# Approximate values from a learned model (not first-principles results)

[ML-r2SCAN+rVV10] double-layer LiReO2F4 (remark: this method failed a lab check): work of separation = 0.296 J/m²
[ML-r2SCAN+rVV10] amorphous Se0.62Al0.27Te0.11 (remark: a learned potential made the glass): density = 4.21 g/cm³